Machine-learning estimates, not calculations

formula, symmetry, system, method, migration barrier [eV]
WSe2, P63/mmc, "Ca migration by the interstitial mechanism, bulk 2H, charge +2", ML-estimated r2SCAN, 1.51
bixbyite Y2O3, -, "Ge_i migration, q = -2", ML-HSE06, 1.41
Ge, Fd-3m, "C migration by the vacancy mechanism, diamond-cubic, on Ge's site, paired with a vacancy of Ge, charge +2", surrogate r2SCAN, 2.13
4H-SiC, -, "Ni_i migration, q = +1", ML-estimated r2SCAN, 1.56
Al2O3, C2/m, "Se migration by the vacancy mechanism, θ-phase, on O's site, paired with a vacancy of O, charge +2", estimated HSE06, 2.67
ZnSe, -, "vacancy-assisted diffusion of substitutional iodine on selenium sites, q = +3", estimated r2SCAN, 1.58
GaP, F-43m, "Hf migration by the interstitial mechanism, zinc-blende, charge 0", ML-predicted HSE06, 1.79
MgO, -, "B_i migration, q = +1", surrogate r2SCAN, 1.92